Estimates, from a fitted model

ML-estimated bandgap [eV]
Sb3I0.97Br0.03O4 2.56
Pr2W3S12 1.84
Mg0.36Mn0.64SiN2 3.72
Ba3SbInTe6 1.18
SrCdSiTe4 1.61
NaY3P2Se10 1.97
HfS1.4Te0.6 0.94
Sb5BrO7 (#14) 2.90
Sn0.5Mo0.5S2 1.27
BSb0.4As0.6 1.53
BaGa2HfSe6 2.03
CaPdO3 1.43
Li1.99Na0.01Ga2SiSe6 3.10
LaTaS0.1O1.9N 1.97
In3Ag5As2Se10 1.29
Ag6AsS5Cl 1.48
YbHO 1.51
BaCu2Ge0.5Sn0.5Se4 1.63
Ca0.2Ba0.8Se 3.27
Cs2AgBiBr1.65I4.35 1.99
RbBa4ClO4 4.14
GeSbF5 4.67
Na2In2SiSe6 2.64
AsCl1.2Br1.8 3.67
MnSe0.97S0.03 3.03
La0.8Ga0.2Se2 1.36
Na2CdS2 (#72) 2.89
Gd2MnSe4 1.76
Ba2AlSbO6 3.82
Sr2YGaS5 3.18
Co3Ru2Br12 2.03
Bi1.8Sc0.2Co4S9 0.52